Machine-learning estimates, not calculations

Calculations on Ba migration by the vacancy mechanism in ZrO2 in P42/nmc (tetragonal, on Zr's site, paired with a vacancy of Zr, charge -6) with ML-estimated r²SCAN yield a migration barrier of 3.13 eV.
Calculations on tantalum hopping between interstitial positions in Al2O3 in C2/m, #12 (θ-phase, q=+1) with estimated HSE yield a migration barrier of 0.93 eV.
With surrogate r²SCAN, we obtain for N migration by the interstitial mechanism in SiC in F-43m (3C, charge +3) a migration barrier of 2.47 eV.
Calculations on Hf migration by the vacancy mechanism in ZnS in F-43m (zinc-blende, on Zn's site, paired with a vacancy of Zn, charge -2) with ML-predicted HSE yield a migration barrier of 1.66 eV.